Within ML-r²SCAN, CeAu3Al7 in R-3c, #167 is found to have an interband ε2 (1 eV) of 29.7. Within ML-r²SCAN, Mn3Pd4Sn in I4/mmm, #139 is found to have an interband ε2 (1 eV) of 36.2. MnAu4Bi in P4/mmm, #123 was studied in ML-r²SCAN, where its interband ε2 (1 eV) equals 46.2. Ni2HfAl in P63/mmc, #194 was studied in ML-r²SCAN, where its interband ε2 (1 eV) equals 22.8. ScPtCu4Al2 in P4/mmm, #123 was studied in ML-r²SCAN, where its interband ε2 (1 eV) equals 33.3. NaY3Se4 in R-3m, #166 was studied in ML-r²SCAN, where its interband ε2 (1 eV) equals 6.6. Within ML-r²SCAN+rVV10, Ho4SbP3 in Pmmm, #47 is found to have an interband ε2 (1 eV) of 7.8. Y3Au4Ge2 in C2/m was studied in ML-r²SCAN, where its interband ε2 (1 eV) equals 33.4. PdNi5 in Cmmm was studied in ML-r²SCAN, where its interband ε2 (1 eV) equals 32.0. Within ML-r²SCAN, Zr4Ta3TiMn4Rh4 in F-43m is found to have an interband ε2 (1 eV) of 38.1. Y8RuIn2 in C2/m was studied in ML-r²SCAN, where its interband ε2 (1 eV) equals 33.0. BaLaAg4 in Cmmm, #65 was studied in ML-r²SCAN, where its interband ε2 (1 eV) equals 24.5.